Output of a DFT surrogate for materials that may not exist

Compound & Symmetry & Functional & Solar absorptance of an opaque sample [%] \\
\hline
NbFe2Rh3 & Pmmm, orthorhombic & ML-r2SCAN meta-GGA & 37.5 \\